# Machine-learning estimates for real and hypothetical materials (not calculations)

Crystal, Space group, Functional, High-frequency dielectric constant ε∞
tetragonal AsLaO₄Sr, "I4mm, #107", ML-DFT-HSE06, 4.29
trigonal BaCoF₆V, "P3̄1c, #163", ML-DFT-HSE06, 2.20